# Approximate values from a learned model for possibly hypothetical materials

Pb(111) on Si-ended Mo3Si(110) (A15 structure) / ML-r2SCAN+rVV10 (remark: this method failed a lab check) / W$_{sep}$: 1.4 J m⁻²
C$_6$H$_9$ClINO in No. 14 / ML-r2SCAN+rVV10 / effective mass of a hole (m*$_h$): 5 mₑ
CaIrSn(NO$_4$)$_3$ in No. 148 / ML-HSE06 / predicted bandgap energy: 3.2 eV
NiFe$_2$Cl$_6$ in No. 10 / ML-r2SCAN+U+rVV10 / electron effective mass: 12 mₑ
LaRuRhMg$_2$ in No. 44 / ML-r2SCAN / bulk modulus K: 87 GPa
Be2ThGeN4 in I-42m / ML-r2SCAN / predicted bandgap energy: 2.8 eV
BaNi$_2$Sb$_4$ in No. 8 / ML-r2SCAN / bulk modulus K: 64 GPa
amorphous Ge$_{35}$Si$_7$Se$_{41}$S$_{17}$ (at.%) / an ML model of a learned potential / dens.: 3.9 g/cc
MoSi2 on F-terminated diamond(111) / ML-r2SCAN with HSE06 band edges (remark: this method failed a lab check) / Schottky barrier to the conduction band: 1.1 eV
Sb$_2$Si$_{15}$As$_{16}$S$_{15}$ in No. 1 / ML-HSE06 / ε$_s$: 9
HfB$_2$ contact on Si(001) / ML-r2SCAN with HSE06 band edges (remark: this method failed a lab check) / Schottky barrier to the conduction band: 0.4 eV
Sb$_3$Ta/a-ZrO$_2$, with 7 interfacial O atoms per nm² / ML-r2SCAN (remark: a learned potential made the glass) / unrelaxed work of adhesion: 2.3 J m⁻²
Sc$_6$CoRu$_5$ in No. 71 / ML-r2SCAN / bulk modulus K: 140 GPa
Al$_{0.375}$Ga$_{0.625}$As$_{0.8125}$Sb$_{0.1875}$–InP heterointerface, coherently strained to (001)-oriented In$_{0.375}$Al$_{0.625}$As / ML-HSE06+SOC (remark: this method failed a lab check) / E$_c$(InP) - E$_c$(Al$_{0.375}$Ga$_{0.625}$As$_{0.8125}$Sb$_{0.1875}$): -0.4 eV
a-Ta$_{0.8}$Si$_{0.2}$O$_{1.46}$P$_{0.63}$/Si interface / ML-r2SCAN with hybrid band edges (remark: a learned potential made the glass; this method failed a lab check) / CBO (Ta$_{0.8}$Si$_{0.2}$O$_{1.46}$P$_{0.63}$ relative to Si): 0.7 eV
Cu$_3$Au/a-ZrO$_2$ / ML-r2SCAN (remark: a learned potential made the glass) / unrelaxed work of adhesion: 1.0 J m⁻²